Estimated by a model fitted to DFT

formula	method	work of separation [J/m²]
TeO3(0001) with a RuGa2(010) overlayer	surrogate r²SCAN+rVV10	3.31
Ti(10-11) with a SrSn(010) overlayer	surrogate r²SCAN+rVV10	1.54
SrY2O4(001) with an Ag2BaSnS4(001) overlayer	surrogate r²SCAN+rVV10	0.62
Ru7B3(0001) with a PdCoO2(0001) overlayer	surrogate r²SCAN+rVV10	4.76